Calculated results with some random noise added

cubic Y2O3, complex of an Al atom occupying an Y site and Ge substituting for Y | approximate HSE06 (remark: some electrons of Al_Y–Ge_Y(-3) may be the host's own; some electrons of Ge_Y(-3) may be the host's own) | stabilization energy of the pair in Al_Y(0) + Ge_Y(-3) → Al_Y–Ge_Y(-3): 0.25 eV